ML estimates for known or invented materials (not calculations).

Ga$_2$Te$_3$ (space group Cc) / ML-r2SCAN+rVV10 / density of states effective mass of holes: 0.89 mₑ